Task: estimate the ML-r²SCAN result for CsH2PO4 (P21).
Answer: highest LO phonon frequency at Γ 3052 cm^-1

Task: estimate the ML-r²SCAN result for SbCoMgGe2 (I-4m2).
Answer: universal anisotropy factor A_U 0.5